At the ML-r²SCAN+rVV10 shifted to the HSE06 gap level, Sr<sub>4</sub>Po<sub>3</sub>Se (space group #65) shows an ideal solar cell efficiency for a 0.5 μm thick absorber with direct absorption only of 11.5 %.
At the ML-r²SCAN+rVV10 shifted to the HSE06 gap level, silver zinc iodide (Ag<sub>2</sub>ZnI<sub>4</sub>) (space group #31) shows an ideal solar cell efficiency for a 0.5 μm thick absorber with direct absorption only of 2.8 %.